Lu8O11 [P-1]
functional: ML-r²SCAN
V/N: 14 Å³/atom

Ru<sub>3</sub>P<sub>4</sub> [P2<sub>1</sub>/m]
functional: ML-r²SCAN
ρ: 7.2 g cm⁻³